Estimated by a model fitted to DFT

4H-SiC, nearest-neighbor Bi_C–Fe_i pair
functional: ML-predicted DFT-HSE06
binding energy E_b (Bi_C (q = +1) + Fe_i (q = 0) -> (Bi_C-Fe_i) (q = +1), positive means attraction): 0.39 eV